Surrogate-model predictions

According to surrogate HSE06, a complex of the Ag_Ga substitutional defect and N occupying one O site at nearest-neighbour separation in β-Ga2O3 has a binding energy (positive if they attract) (between neutral defects) of 1.55 eV.

At the ML-HSE06 level, a Na_Ge substitution beside sodium substituting for germanium in alpha-quartz GeO2 (remark: shallow levels aren't counted) shows an energy of the 0/-1 transition above the valence band top of 2.28 eV.

At the ML-estimated HSE06 level, La replacing an In atom paired with a Li atom occupying an In site in c-In2O3 shows a binding energy (positive if they attract) (La_In(0) + Li_In(+1) → La_In–Li_In(+1)) of 0.94 eV.

According to surrogate HSE06, the first-neighbour pair formed by substitutional Nb on the In site and one P atom in place of a host In atom in zinc-blende InP (F-43m) (remark: shallow levels aren't counted) has a +3/+2 level relative to the VBM of 0.24 eV.

At the ML-HSE06 level, O in place of one N atom paired with Ta replacing a B atom in cubic BN shows a fixed-charge binding energy (q = 0) of 2.56 eV.

At the estimated HSE06 level, a complex of P substituting for Sn and a single F interstitial at nearest-neighbour separation in alpha-SnO (P4/nmm) shows an energy lowering upon pairing, P_Sn(+1) + F_i(-1) → P_Sn–F_i(0) of 0.58 eV.

According to ML-HSE06, a single F atom replacing O with an interstitial Be atom as its nearest neighbour in C-type Y2O3 (remark: shallow levels aren't counted) has a transition level for +1/-1 relative to the VBM of 5.02 eV.

According to ML-estimated HSE06, Hf on Mg's site next to Na on Mg's site in rock-salt MgO (remark: shallow levels aren't counted) has a transition level above valence band (+1/0) of 5.67 eV.

According to estimated HSE06, interstitial Li immediately neighbouring a single Ge atom replacing Al in wurtzite AlN has an energy gain upon Ge_Al(-1) + Li_i(+1) → Ge_Al–Li_i(0) of 1.19 eV.

According to ML-HSE06, Mo atom at an interstitial site carrying total charge +4 in GaN (wurtzite) has a hopping barrier for long-range diffusion of 1.83 eV.

At the ML-estimated r2SCAN level, Mg_C bound to a nearest-neighbour C vacancy [+2] in diamond shows a diffusion barrier of 7.32 eV.

According to estimated HSE06, Ba on C's site next to Mn on C's site in 4H-SiC has a neutral binding energy of 1.48 eV.

According to surrogate HSE06, a lutetium atom occupying a hafnium site paired with lutetium replacing a hafnium atom in polar orthorhombic HfO2 (remark: shallow levels aren't counted) has a +1/0 level relative to the VBM of 0.47 eV.

According to estimated HSE06, a complex of gallium in place of one silicon atom and a nitrogen atom occupying an oxygen site in zircon-type ZrSiO4 has a pair binding energy at total charge -2 of -0.69 eV.

At the ML-predicted HSE06 level, a Li_Al substitution beside iron replacing an aluminum atom in θ-Al2O3 shows a neutral complex dissociation energy of 0.76 eV.

At the surrogate HSE06 level, the Li_In substitutional defect adjacent to a single Na atom replacing Ga in CuAu-I ordered InGaAs2 (P-4m2) (an ordered alloy) (remark: shallow levels aren't counted) shows a transition level below conduction band (-1/-2) of 0.22 eV.

According to surrogate r2SCAN, H_i in the +1 charge state in MoS2 (P63/mmc) (bulk 2H) has a kinetic barrier to long-range diffusion of 0.6 eV.

At the ML-estimated r2SCAN level, As migration by the vacancy mechanism in TiSi2 (Fddd) (C54, on Ti's site, paired with a vacancy of Ti) shows a migration barrier of 3.61 eV.

According to ML-r2SCAN, Co interstitial [+2] in rhombohedral LaAlO3 has a migration barrier of 2.37 eV.

At the estimated HSE06 level, a N atom at an interstitial site beside Ta at a Hf site in HfZrO4 (Pc) (an ordered alloy) shows a binding energy in the neutral charge state of 2.51 eV.

According to estimated r2SCAN, vacancy-mediated Re diffusion in ZrN (Fm-3m) (rock-salt, on N's site, paired with a vacancy of N) has a long-range migration barrier of 3.91 eV.

At the surrogate HSE06 level, a complex of Na substituting for B and Si substituting for B in zinc-blende BAs shows a complex binding energy for total charge 0 of 0.58 eV.

At the ML-predicted HSE06 level, a Te_O substitution next to a vacant Be site in wurtzite BeO (P63mc) (remark: shallow levels aren't counted) shows a distance of the +2/+1 level below the conduction band of 7.77 eV.

At the ML-predicted HSE06 level, the nearest-neighbour configuration of substitutional Ba on the Ge site and a single Be interstitial in zinc-blende SiGe (an ordered alloy) (remark: shallow levels aren't counted) shows a transition level for +2/+1 relative to the VBM of 0.16 eV.

According to ML-HSE06, a complex of Be in place of one Ga atom and a Cl atom occupying a Sb site in GaSb-I has a complex binding energy, Be_Ga(-1) + Cl_Sb(+1) → Be_Ga–Cl_Sb(0) of 0.5 eV.

At the ML-predicted HSE06 level, a complex of Ca at a Ti site and Nb in place of one Ti atom in tetragonal SrTiO3 (I4/mcm) shows a complex binding energy for total charge -1 of -0.02 eV.

At the surrogate HSE06 level, Pt migration by the interstitial mechanism in ZrO2 (P21/c) (monoclinic, charge +4) shows an activation energy for migration of 3.47 eV.

At the ML-HSE06 level, an interstitial O atom adjacent to Te occupying one O site in cassiterite (SnO2) shows a binding energy for Te_O(+2) + O_i(0) → Te_O–O_i(+2) of 1.76 eV.

At the estimated HSE06 level, substitutional Ti on the Zn site paired with one Y atom in place of a host Zn atom at nearest-neighbour distance in wurtzite ZnO (P63mc) shows a binding energy, neutral complex from neutral partners of -0.41 eV.

At the ML-HSE06 level, germanium on the gallium site paired with interstitial manganese in crystalline InGaZnO4, with Ga and Zn ordered in rows shows a binding energy of the complex formed via Ge_Ga(+1) + Mn_i(0) → Ge_Ga–Mn_i(+1) of 0.03 eV.

According to estimated HSE06, the Re_W-Se_W complex in bulk 2H-WSe2 (remark: shallow levels aren't counted) has a transition level above valence band (0/-1) of 0.91 eV.

According to ML-predicted HSE06, Al substituting for Ti next to interstitial Mn in rutile (TiO2) (remark: shallow levels aren't counted) has a +2/+1 level, VBM-referenced of 1.62 eV.